Estimates, from a fitted model

The ML-estimated optical dielectric constant exhibited by SrIn2Se4 is 6.3.
The ML-estimated optical dielectric constant exhibited by CoH3 is 9.3.